ML estimates for possibly hypothetical materials:

ML-r²SCAN+rVV10 predicts that Tl3Sr2NpS6 (space group P312) has a hole mass of 1.14 m_e.

ML-DFT (r2SCAN) gives SrErAgS3 (space group Pnma) a hole mass of 1.01 m_e.